compound; symmetry; functional; remark; result
strontium chromium niobium oxide Sr2CrNbO6; Fm-3m; ML-r2SCAN+U; -; bulk modulus B 181 GPa
BaSrBTaO6; F-43m; ML-PBE0; -; static k value 38.6
film of LaZn5 on InP(001); -; ML-r2SCAN with HSE06 band edges; this method failed a lab check; Φ_Bn 0.08 eV
La0.5Y0.5Al0.5In0.5O3/YInO3 interface on Ba0.5Sr0.5TiO3(001); -; an ML model of a dielectric-dependent hybrid with spin–orbit coupling; this method failed a lab check; valence band offset ΔE_v (positive if lower in YInO3) -0.32 eV